Estimated by a model fitted to DFT

| compound | space group | case | theory | result |
|---|---|---|---|---|
| 4H-SiC | P63mc | complex of Ag in place of one C atom and substitutional Ti on the Si sublattice | surrogate HSE06 | binding energy of the -3 complex 0.83 eV |
| HfO2 | - | vacancy-assisted In on Hf sites (with V_Hf) in charge state -5, polar orthorhombic | ML-r2SCAN | hopping barrier for long-range diffusion 2.43 eV |